compound	method	interfacial energy per unit area (γ_int) [J/m²]
SiGe(001) covered by Cu2As	ML-r²SCAN	0.43
Ge(110) covered by HfC	ML-r²SCAN	0.90
In2AsP(001) covered by V3Pd	ML-r²SCAN	0.19
Si(111) covered by Ni4B3	ML-r²SCAN	0.48
Si(110) covered by Zr3Au, with interfacial O	ML-r²SCAN	-1.60
4H-SiC(0001) covered by Sc3Si5	ML-r²SCAN	1.32
GaAs(110) covered by RhGe	ML-r²SCAN	0.95
6H-SiC(0001) covered by TiPt8	ML-r²SCAN	0.03
AlN(10-10) covered by ScSi	ML-r²SCAN	1.79
Na on β-Ga2O3(001)	ML-r²SCAN	-1.82
SiGe(001) covered by TiZn2	ML-r²SCAN	0.55
AlGaSb2(001) covered by BeCu	ML-r²SCAN	1.19
InGaAs2(001) covered by ScB2	ML-r²SCAN	0.85
AlSb(110) covered by ZrNi3	ML-r²SCAN	0.70
BeTe(001) covered by HfGe2	ML-r²SCAN	0.40
PtSi on c-BN(001)	ML-r²SCAN	3.76
AlN(000-1) covered by BaGe	ML-r²SCAN	1.75
Ga2AsSb(001) covered by VCoSi	ML-r²SCAN	1.72
InAlP2(001) covered by Nb6C5	ML-r²SCAN	0.85
MgRh on AlGaN2(0001)	ML-r²SCAN	1.54
TiSi2 on diamond(110)	ML-r²SCAN	3.48
AlAs(001) covered by Hf2Pd	ML-r²SCAN	0.54
BeTe(001) covered by TaPd2	ML-r²SCAN	0.99
VIr on AlN(000-1)	ML-r²SCAN	2.27